Li2Fe2Ge2O9 in C2, (001) surface by ML-r2SCAN → surface energy γ 0.82 J m-2
hexagonal Nb2 Sm1(0001) in P6/mmm by ML-r2SCAN → surface energy γ 1.52 J m-2
trigonal As2 B6 N6 Pb1 Te1(0001) in P3 by ML-r²SCAN+rVV10 → surface energy γ 0.10 J m-2
Ba3SiO in Pnma, (112) surface by ML-r²SCAN+rVV10 → surface energy γ 0.64 J m-2